Rough figures, taken from calculations and perturbed at random

## tetragonal GeO2, H-N pair (H_i–N_O)
approximate hybrid DFT (HSE06) results
remark: N_O–H_i(+4) may not be converged
(+/4+) thermodynamic transition level above the valence band edge: 0.23 eV

## θ-Al2O3 (C2/m), F on O's site
approximate hybrid DFT (HSE06) results
(-/+) thermodynamic transition level above the valence band edge: 5.65 eV